Approximate values: calculated results with some random noise added.

The binding energy (positive means attraction) for In_{Si} (q = -1) + Te_{Si} (q = +1) → (In_{Si}–Te_{Si}) (q = 0) for the Te_{Si}–In_{Si} center in silicon-I, according to approximate HSE06 hybrid DFT, is 1.1 eV.
Within the approximate PBE0 approximation, the binding energy (positive means attraction) for Ca_{Hf} (q = -2) + S_{O} (q = +4) → (Ca_{Hf}–S_{O}) (q = +2) for the S_{O}–Ca_{Hf} center in baddeleyite-type hafnium oxide takes the value about 3.04 eV.
For Si on Al's site next to a vacancy of O in rhombohedral LaAlO3 (R-3c), the binding energy (positive means attraction) for EF at midgap expected from approximate HSE06 hybrid DFT is about 0.48 eV.
For the V_{O}–V_{In} center in bixbyite indium oxide (Ia-3) (remark: the host may rearrange around v_In–v_O(+2)), the binding energy (positive means attraction) for V_{In} (q = 0) + V_{O} (q = +2) → (V_{In}–V_{O}) (q = +2) expected from approximate r2SCAN meta-GGA is about 1.37 eV.
